Surrogate-model predictions

Y(0001)/fluorite-structured ThO2(111) by ML-estimated r2SCAN+rVV10 (remark: this method failed a lab check: a work of adhesion's change between two substrates) => work of separation 1.4 J/m²
cubic ZrB12(100) with a cubic LaTe(100) overlayer by ML-estimated r2SCAN+rVV10 => work of separation 2 J/m²
tetragonal BaMoO4(112) with a tetragonal FePd(001) overlayer by ML-estimated r2SCAN+rVV10 (remark: this method failed a lab check: work of separation) => work of separation 1.3 J/m²
tetragonal Hf2Si(101) with a cubic TmAu(111) overlayer by ML-estimated r2SCAN+rVV10 => work of separation 2.9 J/m²
P6/mmm NbB2(0001) on Fm-3m DyH2(111) by ML-estimated r2SCAN+rVV10 => work of separation 3.3 J/m²
Immm K2PtS2(011) on I-42d CuInSe2(110) by ML-estimated r2SCAN+rVV10 => work of separation 0.5 J/m²
tetragonal NbPd3(001) with a hexagonal TaS2(0001) overlayer by ML-estimated r2SCAN+rVV10 => work of separation 2.5 J/m²
monoclinic BiVO4(010) with a pyrochlore Gd2Ti2O7(100) overlayer by ML-estimated r2SCAN+rVV10 => work of separation 1.3 J/m²
α-ThSiO4(100) with a tetragonal MoSi2(001) overlayer by ML-estimated r2SCAN+rVV10 (remark: this method failed a lab check: work of separation) => work of separation 1.6 J/m²
Pt(111) on Ta-ended Ta2N(0001) (ε-Fe2N structure) by ML-estimated r2SCAN+rVV10 (remark: this method has passed no lab check, and failed one on pairs that react) => work of separation 6.5 J/m²
C2/m Hf2Te(100) on I4/mcm Mo2B(101) by ML-estimated r2SCAN+rVV10 => work of separation 2.9 J/m²
P6/mmm NbAu2(10-10) on P21/m NbSe3(001) by ML-estimated r2SCAN+rVV10 => work of separation 2.6 J/m²